Rough figures, taken from calculations and perturbed at random.

Turning to P6₃/mmc BN(0001)/Pnma YCuS₂(100), the approximate r2SCAN+rVV10 with HSE06 band edges CBM of BN relative to YCuS₂ amounts to about 2.27 eV.
Approximate r2SCAN+rVV10 with HSE06 band edges CBM of AlGaAs₂ relative to Mg₂Ge for P4̄m2 AlGaAs₂(100) [zincblende (110)]/Fm3̄m Mg₂Ge(111): about 1.29 eV.
Going by approximate r2SCAN+rVV10 with HSE06 band edges, the CBM of GdNbO₄ relative to BN for C2/c GdNbO₄(010)/P6₃/mmc BN(0001) (remark: 4f levels left out) should be -1.90 eV.
For the CBM of Bi₂S₃ relative to CdSnP₂ of Pnma Bi₂S₃(100)/I4̄2d CdSnP₂(110), approximate r2SCAN+rVV10 with HSE06 band edges yields about -0.99 eV.
The predicted CBM of Ga₃PO₇ relative to CuInO₂ for R3m Ga₃PO₇(112̄0)/R3̄m CuInO₂(011̄2), using approximate r2SCAN+rVV10 with HSE06 band edges, is about 0.5 eV.
Question: For Pbcn Rh2O3(100) on R-3m B6O(01-12), what is the CBM of Rh₂O₃ relative to B₆O in approximate r2SCAN+rVV10 with HSE06 band edges? Answer: -1.41 eV.
The predicted CBM of RbLaS₂ relative to ScAlN₂ for R3̄m RbLaS₂(101̄4)/Pmc2₁ ScAlN₂(100) [wurtzite (11-20)], using approximate r2SCAN+rVV10 with HSE06 band edges, is about -1.63 eV.
According to approximate r2SCAN+rVV10 with HSE06 band edges, the CBM of SrV₂O₆ relative to AlNbO₄ for Pnma SrV₂O₆(100)/C2/m AlNbO₄(001) equals -3.69 eV.
Approximate r2SCAN+rVV10 with HSE06 band edges puts the CBM of Ta₂O₅ relative to BaZnF₄ for C2/c Ta₂O₅(100)/Cmc2₁ BaZnF₄(110) at about -1.7 eV.
